Output of a DFT surrogate for materials that may not exist (not first-principles results)

[ML-DFT-r2SCAN] potassium in rhodium at 450 K: intergranular segregation free energy = -1.76 eV
[ML-DFT-r2SCAN] selenium in hexagonal close-packed cobalt at 400 K: intergranular segregation free energy = -0.77 eV
[ML-DFT-r2SCAN] cadmium in copper at 500 K: intergranular segregation free energy = -0.51 eV
[ML-DFT-r2SCAN] Be in Ta at 800 K: intergranular segregation free energy = -1.79 eV
[ML-DFT-r2SCAN] indium in silver at 800 K: intergranular segregation free energy = -0.11 eV
[ML-DFT-r2SCAN] barium in molybdenum at 500 K: intergranular segregation free energy = -2.56 eV
[ML-DFT-r2SCAN] S in Co at 550 K: intergranular segregation free energy = -1.06 eV
[ML-DFT-r2SCAN] chromium in copper at 600 K: intergranular segregation free energy = -0.31 eV
[ML-DFT-r2SCAN] gallium in hexagonal close-packed cobalt at 650 K: intergranular segregation free energy = -0.17 eV
[ML-DFT-r2SCAN] calcium in nickel at 500 K: intergranular segregation free energy = -1.63 eV
[ML-DFT-r2SCAN] scandium in molybdenum at 700 K: intergranular segregation free energy = -0.50 eV
[ML-DFT-r2SCAN] Mg in Ta at 450 K: intergranular segregation free energy = -0.65 eV
[ML-DFT-r2SCAN] silicon in hexagonal close-packed cobalt at 650 K: intergranular segregation free energy = -0.26 eV
[ML-DFT-r2SCAN] scandium in gold at 550 K: intergranular segregation free energy = -0.16 eV
[ML-DFT-r2SCAN] tungsten in platinum at 800 K: intergranular segregation free energy = -0.02 eV
[ML-DFT-r2SCAN] rhenium in tantalum at 400 K: intergranular segregation free energy = -0.19 eV